Neural-network predictions.

Formula  Symmetry  System  Method  Remark  Result
K3OI  Pm-3m  (100) surface  ML-DFT (r2SCAN)  -  surface energy γ 0.28 J m⁻²
Sr0.5Pb0.5SnO3/Sr0.5Pb0.5ZrO3 on PbHfO3(001)  -  -  an ML model of a dielectric-dependent hybrid with spin–orbit coupling  this method failed a lab check  VBO (Sr0.5Pb0.5SnO3 relative to Sr0.5Pb0.5ZrO3) -0.45 eV
MnO12Sb4  P1  -  ML-r2SCAN+U  -  shear modulus G 80 GPa
Pt  Im-3m  dilute-limit Sr incorporation  ML-DFT (r2SCAN)  -  impurity solution energy relative to its pure element -0.48 eV
Li3O4V  P-43m  neutral O monovacancy (v_O), O-rich growth conditions  ML-r2SCAN+rVV10  -  formation energy 5.86 eV
Ba3(BO3)2  R-3c  -  ML-DFT (r2SCAN)  -  high-frequency relative permittivity 3.11
interface of InP0.8125Sb0.1875 with AlSb, coherently strained to (110)-oriented MgS0.6875Se0.3125  -  -  ML-HSE06 with spin–orbit coupling  this method failed a lab check  CBO (AlSb relative to InP0.8125Sb0.1875) 0.29 eV
melt-quenched amorphous Al0.56C0.31N0.08H0.05 (2.366 g/cc)  -  -  ML-DFT (r2SCAN)  a learned potential made the glass  total dielectric constant (electronic + ionic) 12.7